At the ML-G0W0 with spin-orbit coupling level, orthorhombic beryllium zinc mercury oxide Be2Zn6HgO9 (space group Pmn21) shows a predicted band gap of 2.60 eV.